None of the values below was calculated or measured; each is a machine-learned estimate of what the named method would yield. Some random noise has been added.

Checked the ML-estimated HSE06 pairing energy (isolated neutral defects minus neutral pair, positive if bound) for the P_Zr substitutional defect directly beside interstitial Co in Hf0.5Zr0.5O2 in hafnia's polar orthorhombic form, with Hf and Zr in alternate (001) planes and got about 2.9 eV.
Based on ML-estimated HSE06, the neutral-pair binding energy (positive when the pair is more stable than its separate neutral parts) for the first-neighbour pair formed by the Ca_B substitutional defect and the O_i defect in cubic BN is estimated at 1.7 eV.
Question: For the Mo interstitial paired with interstitial B at nearest-neighbour distance in θ-Al2O3 (remark: all defects neutral), what is the binding energy in ML-estimated HSE06? Answer: 3.5 eV.
Entry for an interstitial Ni atom at the buried interface of TiCu (relaxed from COD 1524654)-covered Ge(001) (remark: an idealized interface): ML-estimated r2SCAN solute segregation energy (energy with the dopant at its preferred interface site less that with it in the semiconductor) = -2.87 eV.
For the Au(111)/TiN(001) (rock salt structure) interface after the addition of 10.1 atoms/nm² of Cl (remark: this method has passed no lab check, and failed one on pairs that react), the relaxed separation energy per unit area at the ML-estimated r2SCAN+rVV10 level of theory is 0.58 J/m².
In the ML-estimated HSE06 description of the Cr interstitial with an interstitial Cl atom as its nearest neighbour in ZnSe (F-43m), the pair binding strength (energy by which the neutral pair lies below its separate neutral constituents) is 2.59 eV.
For the pair binding energy (energy of the isolated neutral defects minus that of the neutral pair) of the nearest-neighbour configuration of Ru at a site normally held by Ge and a single Cu atom replacing Si in SiGe (F-43m), ML-estimated HSE06 yields about 0.82 eV.
For monolayer WS2 containing the Bi-on-S substitution and an extra Cl atom on the monolayer as nearest neighbours, ML-estimated HSE06 gives the pair dissociation energy (energy needed to split the neutral pair into isolated neutral defects) as about 1.1 eV.
According to ML-estimated r2SCAN, the segregation energy (negative when the best interface site is more stable than a site inside the semiconductor) for one Sn atom in place of a host Si atom sitting between the Sc3In film and the Si(110) surface (remark: an idealized interface) equals 0.1 eV.
For Pd(001) bonded to ZrO2(101) (tetragonal zirconia structure) with C at 0.42 monolayer coverage in between (remark: not checked against measurements), we find the ML-estimated r2SCAN work of separation to be 0.5 J/m².
The value we adopt for the ML-estimated r2SCAN interface segregation energy (lowest-energy interface site minus semiconductor bulk site) of Be occupying one Ge site placed at the YPt3-on-Ge(111) interface (remark: an idealized interface) is -0.5 eV.
For a system consisting of a defect pair in fluorite CeO2 with one Pt atom in an interstitial position next to the Ru-on-Ce substitution, the ML-estimated HSE06 neutral-pair binding energy (positive when the pair is more stable than its separate neutral parts) is 3.52 eV.
The ML-estimated r2SCAN functional places the segregation energy (energy change on moving the dopant from inside the semiconductor to its most stable interface site) for an interstitial O atom at the interface that Si(001) forms with PtGe (remark: an idealized interface) at 0.23 eV.
